Estimates for ideal, clean interfaces

surrogate r²SCAN+rVV10 gives K(110) on Ti2N(101) (anti-rutile structure) (remark: this method has passed no lab check, and failed one on pairs that react) a W_sep of 0.8 J m⁻².
surrogate r²SCAN+rVV10 gives tetragonal NbP(103) grown on face-centered cubic Au(110) a W_sep of 2 J m⁻².
surrogate r²SCAN+rVV10 gives Fm-3m Au(100) on R-3m HgIn(01-12) a W_sep of 2 J m⁻².
surrogate r²SCAN+rVV10 predicts that cubic NiMnSb(110) grown on 4H SiC(0001)B (remark: this method failed a lab check: work of separation) has a W_sep of 2.8 J m⁻².
surrogate r²SCAN+rVV10 gives Pm-3m LaPd3(110) on Pm-3m LaPb3(110) a W_sep of 2.3 J m⁻².
surrogate r²SCAN+rVV10 gives face-centered cubic Au(100) grown on tetragonal BaS3(100) (remark: this method failed a lab check: work of separation) a W_sep of 0.9 J m⁻².
surrogate r²SCAN+rVV10 gives monoclinic As2Te3(201) grown on cubic MnS(100) a W_sep of 0.4 J m⁻².
surrogate r²SCAN+rVV10 gives P4/mcc NbTe4(110) on P4/mmm NbIr(100) a W_sep of 2.5 J m⁻².
surrogate r²SCAN+rVV10 gives γ-Ni(110) grown on α-Co2Si(100) a W_sep of 5.2 J m⁻².
surrogate r²SCAN+rVV10 gives cubic HfC(100) grown on tetragonal SnO2(110) (remark: this method failed a lab check: work of separation) a W_sep of 1.5 J m⁻².
surrogate r²SCAN+rVV10 predicts that cubic ZrC(100) grown on inverse perovskite Ti3InN(110) has a W_sep of 3.3 J m⁻².
surrogate r²SCAN+rVV10 predicts that orthorhombic CoAsS(010) grown on hexagonal PbI2(0001) has a W_sep of 0.3 J m⁻².